# Machine-learning estimates for materials that may not exist (not simulated directly)

amorphous Ti43Sb33La24 oxide by ML-r2SCAN with HSE06's shift (remark: a learned potential made the glass; this method failed a lab check) -> estimated Tauc gap 4.16 eV
amorphous zinc germanium magnesium oxide (Ge/(Zn+Ge+Mg) = 0.37, Mg/(Zn+Ge+Mg) = 0.16) by ML-r2SCAN with HSE06's shift (remark: a learned potential made the glass; this method failed a lab check) -> estimated Tauc gap 3.31 eV
amorphous titanium tantalum oxide (Ta/(Ti+Ta) = 0.38) by ML-r2SCAN with HSE06's shift (remark: a learned potential made the glass; this method failed a lab check) -> estimated Tauc gap 4.17 eV
amorphous silicon magnesium oxide (Si0.93Mg0.07O1.93) by ML-r2SCAN with HSE06's shift (remark: a learned potential made the glass; this method failed a lab check) -> estimated Tauc gap 7.41 eV